Within ML-r²SCAN+rVV10 shifted to the HSE06 gap, C$_{21}$H$_{28}$Cl$_2$O$_6$ (space group P1) is found to have a refractive index at 589 nm of 1.68.
Within ML-r²SCAN+U shifted to the HSE06 gap, YZn$_2$O$_4$ (space group P2/c) is found to have a refractive index at 589 nm of 2.15.
Within ML-r²SCAN+U shifted to the HSE06 gap, K$_2$USbO$_6$ (space group Fm$\bar{3}$m) is found to have a refractive index at 589 nm of 2.01.
Zn2Ti2CO7 (space group Cmcm) was studied in ML-r²SCAN shifted to the HSE06 gap, where its refractive index at 589 nm equals 2.12.